Surrogate-model predictions

| crystal | system | functional | result |
|---|---|---|---|
| quartz-type GeO2 | Fe interstitial in the first coordination shell of a single P atom replacing Ge | estimated HSE06 | binding energy with pair and constituents neutral 0.74 eV |
| rock-salt MgO | Ni in interstitial configuration with charge +1 | ML-estimated r2SCAN | kinetic barrier to long-range diffusion 0.26 eV |